These calculated values have been blurred a little, so none is exact

* monoclinic hafnium dioxide, In<sub>i</sub> migration, 1+ charge state: approximate r2SCAN meta-GGA E<sub>mig</sub> within the (1 0 0) plane 1.94 eV